Q: What does ML-r2SCAN+rVV10 with HSE06 band edges give for copper(111) on a neodymium oxybromide (001) substrate (remark: this method failed a lab check; 4f levels left out)?
A: The n-type Schottky barrier is 1.8 eV.

Q: What does ML-r2SCAN+rVV10 with HSE06 band edges give for Fm-3m LaS(100) on F-43m AlSb(110) (remark: this method failed a lab check)?
A: The n-type Schottky barrier is 1.0 eV.

Task: estimate the ML-r2SCAN+rVV10 with HSE06 band edges result for Fd-3m LaPt2(111) on P63/mmc CuScO2(11-20), fit 3 (remark: this method failed a lab check).
Answer: n-type Schottky barrier 1.5 eV

Q: What does ML-r2SCAN+rVV10 with HSE06 band edges give for ditungsten boride (211) on a Te$_{4}$O$_{9}$(0001) substrate (remark: this method failed a lab check)?
A: The n-type Schottky barrier is 0.8 eV.

Q: What does ML-r2SCAN+rVV10 with HSE06 band edges give for Pnma PtSi(011) on P-3m1 BaMg2As2(0001) (remark: this method failed a lab check)?
A: The n-type Schottky barrier is 0.6 eV.

Q: What does ML-r2SCAN+rVV10 with HSE06 band edges give for copper(110) on a tellurium(10-10) substrate (remark: this method failed a lab check)?
A: The n-type Schottky barrier is 0.2 eV.

Task: estimate the ML-r2SCAN+rVV10 with HSE06 band edges result for Ba$_{3}$SnO(111) on a boron phosphide (110) substrate, lattice match 3 (remark: this method failed a lab check).
Answer: n-type Schottky barrier 1.1 eV

Task: estimate the ML-r2SCAN+rVV10 with HSE06 band edges result for chromium(110) on a ScAlN$_{2}$(010) [wurtzite (10-10)] substrate (remark: this method failed a lab check).
Answer: n-type Schottky barrier 1.7 eV

Q: What does ML-r2SCAN+rVV10 with HSE06 band edges give for NdGa$_{2}$(0001) on a tin selenide (100) (Pnma) substrate (remark: this method failed a lab check; 4f levels left out)?
A: The n-type Schottky barrier is -0.1 eV.

Task: estimate the ML-r2SCAN+rVV10 with HSE06 band edges result for copper(100) on a zinc hexafluorostannate (01-12) substrate (remark: this method failed a lab check).
Answer: n-type Schottky barrier 0.1 eV

Q: What does ML-r2SCAN+rVV10 with HSE06 band edges give for palladium silicide (0001) on an YNiBi(100) substrate (remark: this method failed a lab check)?
A: The n-type Schottky barrier is 0.2 eV.

Task: estimate the ML-r2SCAN+rVV10 with HSE06 band edges result for vanadium(100) on a Cu$_{2}$CdSiTe$_{4}$(001) substrate (remark: this method failed a lab check).
Answer: n-type Schottky barrier 0.7 eV

Task: estimate the ML-r2SCAN+rVV10 with HSE06 band edges result for tantalum diantimonide (20-1) on a calcium bromide (010) substrate (remark: this method failed a lab check).
Answer: n-type Schottky barrier 3.2 eV

Task: estimate the ML-r2SCAN+rVV10 with HSE06 band edges result for β-MoTe$_{2}$(001) on a rhombohedral lanthanum aluminate (10-14) substrate (remark: this method failed a lab check).
Answer: n-type Schottky barrier 2.5 eV

Q: What does ML-r2SCAN+rVV10 with HSE06 band edges give for tetragonal yttrium disilicide (101) on a ZrGeTe$_{4}$(010) substrate (remark: this method failed a lab check)?
A: The n-type Schottky barrier is 0.3 eV.

Q: What does ML-r2SCAN+rVV10 with HSE06 band edges give for molybdenum diboride (01-12) on a lithium iodide (100) substrate (remark: this method failed a lab check)?
A: The n-type Schottky barrier is 2.5 eV.

Q: What does ML-r2SCAN+rVV10 with HSE06 band edges give for nickel germanide (101) on a SmSI(0001) substrate (remark: this method failed a lab check; 4f levels left out)?
A: The n-type Schottky barrier is 0.7 eV.

Task: estimate the ML-r2SCAN+rVV10 with HSE06 band edges result for Ir$_{3}$Si$_{4}$(100) on a hafnium disulfide (0001) substrate (remark: this method failed a lab check).
Answer: n-type Schottky barrier 0.2 eV

Q: What does ML-r2SCAN+rVV10 with HSE06 band edges give for hexagonal cobalt(10-11) on a scandium fluoride (110) substrate (remark: this method failed a lab check)?
A: The n-type Schottky barrier is 2.5 eV.

Task: estimate the ML-r2SCAN+rVV10 with HSE06 band edges result for Fm-3m Ir(100) on I4/mcm KN3(112) (remark: this method failed a lab check).
Answer: n-type Schottky barrier 2.8 eV

Task: estimate the ML-r2SCAN+rVV10 with HSE06 band edges result for scandium dodecaboride (100) on an arsenic telluride (201) substrate (remark: this method failed a lab check).
Answer: n-type Schottky barrier 0.3 eV

Task: estimate the ML-r2SCAN+rVV10 with HSE06 band edges result for titanium(10-10) on a cadmium fluoride (111) substrate, lattice match 2 (remark: this method failed a lab check).
Answer: n-type Schottky barrier 0.2 eV

Q: What does ML-r2SCAN+rVV10 with HSE06 band edges give for NbRu(101) on a magnesium oxide (100) substrate (remark: this method failed a lab check)?
A: The n-type Schottky barrier is 2.6 eV.

Task: estimate the ML-r2SCAN+rVV10 with HSE06 band edges result for zirconium disilicide (021) on a disilicon dinitride oxide (110) substrate (remark: this method failed a lab check).
Answer: n-type Schottky barrier 3.8 eV

Q: What does ML-r2SCAN+rVV10 with HSE06 band edges give for titanium nitride (100) on a calcium hydride (011) substrate (remark: this method failed a lab check)?
A: The n-type Schottky barrier is 0.9 eV.

Q: What does ML-r2SCAN+rVV10 with HSE06 band edges give for tantalum digermanide (10-11) on a magnesium stannide (111) substrate (remark: this method failed a lab check)?
A: The n-type Schottky barrier is 0.1 eV.

Q: What does ML-r2SCAN+rVV10 with HSE06 band edges give for titanium(0001) on a barium fluoride (110) substrate, lattice match 3 (remark: this method failed a lab check)?
A: The n-type Schottky barrier is 1.6 eV.

Q: What does ML-r2SCAN+rVV10 with HSE06 band edges give for niobium monoboride (010) on a cubic copper(I) iodide (110) substrate (remark: this method failed a lab check)?
A: The n-type Schottky barrier is 1.3 eV.

Task: estimate the ML-r2SCAN+rVV10 with HSE06 band edges result for Zr$_{2}$Ni(110) on a tungsten diselenide (0001) substrate (remark: this method failed a lab check).
Answer: n-type Schottky barrier 0.5 eV

Task: estimate the ML-r2SCAN+rVV10 with HSE06 band edges result for Pm-3m BaMoO3(100) on F-43m CuCl(110) (remark: this method failed a lab check).
Answer: n-type Schottky barrier 0.8 eV

Q: What does ML-r2SCAN+rVV10 with HSE06 band edges give for R-3m Ti5Al2C3(0001) on Pbcn MgTe2O5(010) (remark: this method failed a lab check)?
A: The n-type Schottky barrier is 1.8 eV.

Q: What does ML-r2SCAN+rVV10 with HSE06 band edges give for Pd$_{13}$Te$_{3}$(110) on a titanium dioxide (101) (P4$_{2}$/mnm) substrate (remark: this method failed a lab check)?
A: The n-type Schottky barrier is 0.7 eV.